# ML estimates for possibly hypothetical materials

With ML-r²SCAN, we obtain for Bi₃AlO₆ (Cmc2₁, no. 36) (remark: without LO-TO splitting) a maximum zone-center phonon frequency (no LO-TO splitting) of 747 cm^-1.